A fitted model's guesses for possibly hypothetical materials (not simulated directly):

We ran ML-r2SCAN+rVV10 on melt-quenched amorphous Ge$_{44}$Te$_{23}$S$_{20}$Se$_{13}$ (remark: a learned potential made the glass) and found that its formation energy is -0.08 eV/atom.
We ran ML-r2SCAN+rVV10 on amorphous B64Ta26Ba10 oxide (remark: a learned potential made the glass) and found that its formation energy is -2.76 eV/atom.